Mg2PH2F3(101) (space group Pmmn, #59) by ML-r²SCAN → ionization energy 5.11 eV
tantala(001) (space group I4_1/amd, #141) by ML-GGA-PBEsol → ionization energy 7.62 eV